A fitted model's guesses for real and hypothetical materials

amorphous aluminum strontium oxynitride (Al$_{0.78}$Sr$_{0.22}$O$_{0.695}$N$_{0.463}$) by ML-HSE06 (remark: a learned potential made the glass) => predicted bandgap energy with band tails included 3.5 eV
Pm$\bar{3}$m FeCo(110) on P6$_{3}$/mmc SrIn$_{2}$P$_{2}$(0001) by ML-r2SCAN+rVV10 (remark: this method failed a lab check) => interfacial work of separation 2.6 J m⁻²
Y$_{2}$TiO$_{5}$ (11$\bar{1}$) (C2/m, no. 12), from the bulk band edges by ML-r²SCAN => IP 6.3 eV
NdSc$_{7}$B$_{7}$N$_{15}$ (Pmma, no. 51) by ML-r²SCAN => clamped-ion permittivity ε$_{∞}$ computed with the r2SCAN functional 6.7
C$_{10}$H$_{6}$Br$_{6}$HgN$_{2}$ (C2/m, no. 12) by ML-r2SCAN+rVV10 => formation energy 0.0 eV per atom
crystalline Rh$_{3}$Nb/a-Al$_{2}$O$_{3}$ gate stack by ML-r²SCAN (remark: a learned potential made the glass) => rigid work of separation 2.4 J m⁻²
RbAg$_{2}$NiF$_{5}$ (Immm, no. 71) by ML-r²SCAN => hole effective mass 4 m_e
amorphous indium tungsten oxide (W/(In+W) = 0.44) by ML-r2SCAN+rVV10 (remark: a learned potential made the glass) => energy of formation ΔE$_{f}$ -2.1 eV per atom